amorphous Nb<sub>2</sub>O<sub>5</sub>/Al<sub>2</sub>O<sub>3</sub>-doped TeO<sub>2</sub> (9.8 mol% Nb<sub>2</sub>O<sub>5</sub> and 5.8 mol% Al<sub>2</sub>O<sub>3</sub>)
functional: ML-r2SCAN+rVV10
remark: a learned potential made the glass
density: 5.18 g/cm³

a-Ge<sub>26</sub>Se<sub>42</sub>Te<sub>32</sub>
functional: ML-r2SCAN+rVV10
remark: a learned potential made the glass
density: 4.71 g/cm³

a-Ta<sub>0.88</sub>Nb<sub>0.12</sub>O<sub>2.5</sub>
functional: ML-r2SCAN+rVV10
remark: a learned potential made the glass
density: 7.06 g/cm³

a-Si<sub>0.73</sub>B<sub>0.27</sub>O<sub>x</sub>N<sub>y</sub> (N/(N+O) = 0.19)
functional: ML-r2SCAN+rVV10
remark: a learned potential made the glass
density: 2.23 g/cm³

amorphous Ag33Sb28Bi39
functional: ML-r2SCAN+rVV10
remark: a learned potential made the glass
density: 8.27 g/cm³

amorphous B<sub>18</sub>Co<sub>53</sub>Fe<sub>25</sub>Si<sub>4</sub> alloy
functional: ML-r²SCAN
remark: a learned potential made the glass
density: 7.90 g/cm³

amorphous Sr49Ta40La11 oxide
functional: ML-r2SCAN+rVV10
remark: a learned potential made the glass
density: 6.20 g/cm³

a-Bi<sub>47</sub>Sb<sub>13</sub>Se<sub>14</sub>Te<sub>26</sub>
functional: ML-r2SCAN+rVV10
remark: a learned potential made the glass
density: 6.81 g/cm³

amorphous Al<sub>6</sub>P<sub>3</sub>Y<sub>91</sub> alloy
functional: ML-r²SCAN
remark: a learned potential made the glass
density: 4.53 g/cm³

amorphous Zn64Ga30Al6 oxide
functional: ML-r2SCAN+rVV10
remark: a learned potential made the glass
density: 5.21 g/cm³

amorphous Ge28Te37Se28S7
functional: ML-r2SCAN+rVV10
remark: a learned potential made the glass
density: 4.72 g/cm³

a-B<sub>0.76</sub>Si<sub>0.15</sub>P<sub>0.09</sub>O<sub>1.665</sub>
functional: ML-r2SCAN+rVV10
remark: a learned potential made the glass
density: 2.05 g/cm³

a-Ge<sub>24</sub>Se<sub>72</sub>Sn<sub>4</sub>
functional: ML-r2SCAN+rVV10
remark: a learned potential made the glass
density: 4.23 g/cm³

a-Ge<sub>42</sub>Se<sub>30</sub>Te<sub>28</sub>
functional: ML-r2SCAN+rVV10
remark: a learned potential made the glass
density: 5.00 g/cm³

amorphous Y<sub>44</sub>Zr<sub>56</sub> alloy
functional: ML-r²SCAN
remark: a learned potential made the glass
density: 5.48 g/cm³

a-K<sub>2</sub>O-SiO<sub>2</sub>-B<sub>2</sub>O<sub>3</sub>-Li<sub>2</sub>O (40 mol% SiO<sub>2</sub>, 8.8 mol% B<sub>2</sub>O<sub>3</sub> and 4.8 mol% Li<sub>2</sub>O, balance K<sub>2</sub>O)
functional: ML-r2SCAN+rVV10
remark: a learned potential made the glass
density: 2.55 g/cm³